Machine-learning estimates for materials that may not exist (not first-principles results).

trigonal Pd<sub>2</sub>BaSrAs<sub>2</sub> in P-3m1, #164 was studied in ML-DFT-r2SCAN, where its imaginary part of the interband dielectric function at 1.5 eV equals 7.6.